{"compound": "Zr2Ga/β-Ga2O3 (001)", "method": "ML-r2SCAN with HSE06 band edges", "remark": "this method failed a lab check", "Ec − EF at the interface [eV]": -0.04}
{"compound": "ZrZn2/Ga2AsSb (110)", "method": "ML-r2SCAN with HSE06 band edges", "remark": "this method failed a lab check", "Ec − EF at the interface [eV]": 0.01}
{"compound": "NbS/CdZnTe2 (110)", "method": "ML-r2SCAN with HSE06 band edges", "remark": "this method failed a lab check", "Ec − EF at the interface [eV]": 0.74}
{"compound": "RhSn/N-terminated diamond (001)", "method": "ML-r2SCAN with HSE06 band edges", "remark": "this method failed a lab check", "Ec − EF at the interface [eV]": 3.37}